Estimates, from a fitted model

Columns: ML-estimated Debye temperature [K]; ML-estimated linear thermal expansion coefficient [10⁻⁶ K⁻¹]; ML-estimated volume per atom V₀ [Å³]
NbIr2 371 6.4 15.27
EuCu$_{4}$Al$_{8}$ 433 15.5 15.76
ZnCd$_{2}$Hg$_{2}$Se$_{5}$ 173 4.4 27.1
TbOs2 261 7.6 17.89
Ba2Li2Pt(SeO)2 238 15.6 19.78
Mo4Sn20Sb0.8Si0.2 224 14.9 23.9
Ba5FeN2F7 259 15.3 18.58
Mn$_{0.99}$Fe$_{0.01}$CoGe 373 13.7 12.98
Rh$_{2.04}$Mn$_{1.41}$Sb$_{0.59}$ 304 11.0 14.82
ZrAs$_{1.58}$S$_{0.234}$Se$_{0.156}$ 363 11.3 19.00
Ta$_{3}$Ni 295 6.9 16.24
HfSnSi 343 11.0 19.31
CoI3 122 29.2 33.9
CsCeP4O12 363 12.1 14.98
S3Os4Ge4 351 7.7 15.97
Ba$_{2}$Nd$_{2}$Tm$_{4}$O$_{11}$ 387 10.1 15.09
LaReBi 180 10.7 26.1
SrMgSn$_{3}$As$_{4}$ 237 13.8 25.5
Mg$_{2}$FeI$_{6}$ 145 23.5 33.3
TaK (Fm-3m) 131 25.7 36.4
YFe4B (P6/mmm) 450 10.6 13.04
NiTmBa2O6 415 9.7 13.95
Ti3Al0.2Ga0.8 437 10.5 16.61
Ba$_{0.6}$K$_{0.4}$SbO$_{3}$ 448 10.5 14.57
Ti5Sn3S 342 11.9 17.86
MgNi$_{2.4}$Pt$_{0.6}$C$_{0.906}$ 264 11.1 11.52
La2Mn2O7 (Fd-3m) 500 9.8 11.89
CaHf$_{2}$As$_{2}$ 276 11.0 21.1
PrNi$_{2}$P$_{2}$ 412 16.0 14.81
Mo0.1Pt0.9 253 9.1 15.03
Ta$_{0.25}$Nb$_{0.75}$As 429 7.8 17.35
CuFPZn 307 15.7 13.75